Surrogate-model predictions

ML-predicted r2SCAN+rVV10 run on orthorhombic IrGe (011) on trigonal Ag2F (10-10) finished: work of separation per unit area = 2.09 J m-2
ML-predicted r2SCAN+rVV10 run on I4/mmm In(001) on Fd-3m MgSc2S4(100) (remark: this method failed a lab check: work of separation) finished: work of separation per unit area = 0.65 J m-2
ML-predicted r2SCAN+rVV10 run on α-CdP2 (110) on monoclinic Lu2WO6 (100) finished: work of separation per unit area = 1.15 J m-2
ML-predicted r2SCAN+rVV10 run on hexagonal Mg (0001) on wurtzite-stannite Cu2MgSiSe4 (110) (remark: this method failed a lab check: work of separation) finished: work of separation per unit area = 0.56 J m-2
ML-predicted r2SCAN+rVV10 run on monoclinic Ni3Sn4 (20-1) on rhombohedral NaScO2 (10-11) (remark: this method failed a lab check: work of separation) finished: work of separation per unit area = 0.82 J m-2
ML-predicted r2SCAN+rVV10 run on cubic FeNi3 (111) on bcc Cr (100) finished: work of separation per unit area = 4.07 J m-2
ML-predicted r2SCAN+rVV10 run on Fd-3m Si(110) on P21/m ZrSe3(101) finished: work of separation per unit area = 1.05 J m-2
ML-predicted r2SCAN+rVV10 run on I4/mmm In(001) on C2/m TaAs2(20-1) finished: work of separation per unit area = 1.53 J m-2
ML-predicted r2SCAN+rVV10 run on cubic BeS (100) on InSe (0001) (P63/mmc) finished: work of separation per unit area = 0.34 J m-2
ML-predicted r2SCAN+rVV10 run on P4/nmm LaSF(001) on Pnnm FeP2(101) finished: work of separation per unit area = 1.15 J m-2
ML-predicted r2SCAN+rVV10 run on P4/nmm BaZrN2(001) on R3m GeTe(11-20) finished: work of separation per unit area = 0.59 J m-2
ML-predicted r2SCAN+rVV10 run on monoclinic BiO2 (100) on rhombohedral CaPtF6 (01-12) finished: work of separation per unit area = 0.3 J m-2